- AlAs–Si₀.₂₁₈₇₅Ge₀.₇₁₈₇₅Sn₀.₀₆₂₅ heterointerface on GaSb(001): ML-HSE06 with spin–orbit coupling (remark: this method failed a lab check) CBO (second layer − the first layer) -0.39 eV
- crystalline ScTiC₂ deposited on amorphous ZrO₂: ML-r2SCAN (remark: a learned potential made the glass) W_sep (unrelaxed) 4.30 J/m^2
- NiVO(AsO₄) (Pnma): ML-HSE06 predicted VBM–CBM gap 3.01 eV
- amorphous Al57Y43 oxide: ML-r²SCAN+rVV10 (remark: a learned potential made the glass) formation energy -3.52 eV/atom